BiMo<sub>3</sub>O<sub>6</sub>Sn<sub>2</sub> (I4mm) by ML-r2SCAN+U+rVV10 → average linear thermal expansion coefficient at 300 K 7.5 10⁻⁶/K
CoSn2 (Fm-3m), (111) surface by ML-RPBE → RPBE ΔE<sub>ads</sub>(*N) 1.05 eV
Pd9Cu2Au (P4/mmm) by ML-r2SCAN → average linear thermal expansion coefficient at 300 K 12.9 10⁻⁶/K
orthorhombic Ba<sub>5</sub>Sb<sub>4</sub> (201) with a cubic GaAs (110) overlayer by ML-r2SCAN+rVV10 with HSE06 band edges → ΔE<sub>v</sub> (GaAs relative to Ba<sub>5</sub>Sb<sub>4</sub>) -0.45 eV
Na2FeSe2S (C2/m) by ML-HSE06 → predicted band-gap energy 1.20 eV
In<sub>3</sub>NaRb<sub>2</sub>Te<sub>6</sub> (P-3m1), magnesium substituting for sodium by ML-r2SCAN+rVV10 with HSE06 band edges (remark: further charges may be stable) → ε(+/0) − E<sub>v</sub> 1.00 eV
AgAs<sub>7</sub>Bi<sub>3</sub>S<sub>21</sub>Sc<sub>28</sub> (P4mm) by ML-r2SCAN → ρ(300 K) 40.5 μΩ·cm
cubic Pt (100)/tetragonal CdGeAs<sub>2</sub> (100) junction by ML-r2SCAN+rVV10 (remark: this method failed a lab check) → work of interfacial separation 3.19 J/m²
orthorhombic BeAl<sub>2</sub>O<sub>4</sub> (010) covered by hexagonal LaGa<sub>2</sub> (0001) by ML-r2SCAN+rVV10 with HSE06 band edges (remark: this method failed a lab check) → n-type SBH 2.96 eV
Mg5CdPd3Se9 (Cc), La on Cd's site by ML-HSE06 (remark: further charges may be stable) → ε(+/0) − E<sub>v</sub> 1.45 eV
alpha-elemental chromium, dilute solid solution of arsenic by ML-r2SCAN → dissolution energy from the elemental solute 0.46 eV
F<sub>5</sub>MnNa<sub>5</sub>O (R3m), evaluated at temperature T = 300 K by ML-r2SCAN+U → isotopically pure lattice thermal conductivity 2.77 W/m-K